Machine-learning estimates, not calculations

| Formula | Method | Separation work [J m⁻²] |
|---|---|---|
| Zr$_3$AlN (021) (Cmcm)/Pd$_3$B (010) (Pnma) interface | estimated r²SCAN+rVV10 | 4.02 |
| BaNbO$_3$ (100) (Pm$\bar{3}$m)/YSi$_2$ (10$\bar{1}$1) (P6/mmm) interface | estimated r²SCAN+rVV10 | 1.23 |
| TaSi$_2$ (10$\bar{1}$0) (P6$_4$22)/Ni$_3$C (10$\bar{1}$4) (R$\bar{3}$c) interface | estimated r²SCAN+rVV10 | 5.48 |
| Ag$_2$SeO$_4$ (011) (Fddd)/Ba$_2$ZrS$_4$ (001) (I4/mmm) interface | estimated r²SCAN+rVV10 | 0.95 |